Surrogate-model predictions

We ran ML-predicted r2SCAN+rVV10 on orthorhombic Y3TaO7(110) covered by tetragonal ThSiO4(100) and found that its work of separation is 2 J/m².

We ran ML-predicted r2SCAN+rVV10 on tetragonal Ag2BaGeS4(001) covered by tetragonal WSi2(001) (remark: this method failed a lab check: work of separation) and found that its work of separation is 1.1 J/m².

When tetragonal Hf2Ge(101) covered by orthorhombic NiGe(001) is calculated with ML-predicted r2SCAN+rVV10, the work of separation is 3.1 J/m².

We ran ML-predicted r2SCAN+rVV10 on I-43d Cu15Si4(110) on P-6m2 MoP(0001) and found that its work of separation is 4.2 J/m².

When cubic YAg(110) covered by orthorhombic Mo2C(010) is calculated with ML-predicted r2SCAN+rVV10, the work of separation is 3.6 J/m².

When orthorhombic Sb2Se3(101) covered by tetragonal Tb2O2Te(103) is calculated with ML-predicted r2SCAN+rVV10, the work of separation is 0.5 J/m².

We ran ML-predicted r2SCAN+rVV10 on cubic BaSnO3(110) covered by cubic LaZn(110) (remark: this method failed a lab check: work of separation) and found that its work of separation is 2.9 J/m².

When hexagonal NaO(10-10) covered by hexagonal Y5Ge3(10-10) is calculated with ML-predicted r2SCAN+rVV10 (remark: this method failed a lab check: work of separation), the work of separation is 4.8 J/m².

We ran ML-predicted r2SCAN+rVV10 on hexagonal MoTe2(0001) covered by cubic Cs2GeF6(111) and found that its work of separation is 0.2 J/m².

When orthorhombic PtGe(101) covered by tetragonal Nb3B2(111) is calculated with ML-predicted r2SCAN+rVV10, the work of separation is 3.8 J/m².

When trigonal Sb2Te(0001) covered by cubic Pt(111) is calculated with ML-predicted r2SCAN+rVV10, the work of separation is 2.2 J/m².

When P42/mnm RuO2(100) on Fd-3m LaRh2(110) is calculated with ML-predicted r2SCAN+rVV10, the work of separation is 3.6 J/m².

When Fddd TiSi2(010) on Im-3m Fe(110) is calculated with ML-predicted r2SCAN+rVV10, the work of separation is 3.8 J/m².

We ran ML-predicted r2SCAN+rVV10 on P63/mmc YCuO2(11-22) on I4/mmm Ba2ZnN2(001) and found that its work of separation is 1.5 J/m².

When orthorhombic AgCd2GaS4(100) covered by cubic LiZnN(100) is calculated with ML-predicted r2SCAN+rVV10, the work of separation is 0.8 J/m².

When tetragonal WSi2(101) covered by hexagonal PdTe(10-10) is calculated with ML-predicted r2SCAN+rVV10, the work of separation is 1.7 J/m².

When orthorhombic BeAl2O4(100) covered by orthorhombic CaAg(001) is calculated with ML-predicted r2SCAN+rVV10 (remark: this method failed a lab check: work of separation), the work of separation is 2.5 J/m².

When cubic SrTe(100) covered by hexagonal WN(0001) is calculated with ML-predicted r2SCAN+rVV10 (remark: this method failed a lab check: work of separation), the work of separation is 1.7 J/m².

When P-3m1 Ta2C(01-11) on Ia-3 Gd2O3(110) is calculated with ML-predicted r2SCAN+rVV10 (remark: this method failed a lab check: work of separation), the work of separation is 2.4 J/m².

We ran ML-predicted r2SCAN+rVV10 on Pm-3m MgAu(111) on P-3m1 PtTe2(0001) and found that its work of separation is 0.9 J/m².

When cubic TiW(100) [bcc (100)] covered by cubic NbC(100) is calculated with ML-predicted r2SCAN+rVV10, the work of separation is 5.1 J/m².

We ran ML-predicted r2SCAN+rVV10 on cubic La2Zr2O7(110) covered by cubic TiIr3(110) (remark: this method failed a lab check: work of separation) and found that its work of separation is 1.5 J/m².

We ran ML-predicted r2SCAN+rVV10 on trigonal GaPO4(10-12) covered by rhombohedral PtCoO2(0001) (remark: this method failed a lab check: work of separation) and found that its work of separation is 2.9 J/m².

When Pm-3m NiAl(110) on P4/mmm K2PdCl4(100) is calculated with ML-predicted r2SCAN+rVV10 (remark: this method failed a lab check: work of separation), the work of separation is 0.2 J/m².

We ran ML-predicted r2SCAN+rVV10 on tetragonal CoPt(100) covered by cubic YSb(100) and found that its work of separation is 2.7 J/m².

We ran ML-predicted r2SCAN+rVV10 on tetragonal CrO2(110) covered by tetragonal Cr5B3(112) and found that its work of separation is 3.4 J/m².

When orthorhombic MgB4(100) covered by cubic GaN(100) is calculated with ML-predicted r2SCAN+rVV10, the work of separation is 2.7 J/m².

When monoclinic Ga2O3(100) covered by rhombohedral CuFeO2(01-12) is calculated with ML-predicted r2SCAN+rVV10, the work of separation is 1.7 J/m².

When cubic TbZn(100) covered by hexagonal NbAu2(10-10) is calculated with ML-predicted r2SCAN+rVV10, the work of separation is 3.7 J/m².

When the SnO(001) (litharge type)/Pt(111) interface is calculated with ML-predicted r2SCAN+rVV10 (remark: this method failed a lab check: a work of adhesion's change between two substrates), the work of separation is 2.3 J/m².

When Pnma SnSe(100) on P42/mnm TiO2(101) is calculated with ML-predicted r2SCAN+rVV10, the work of separation is 0.4 J/m².

We ran ML-predicted r2SCAN+rVV10 on trigonal TiS2(0001) covered by rhombohedral InF3(01-12) and found that its work of separation is 0.3 J/m².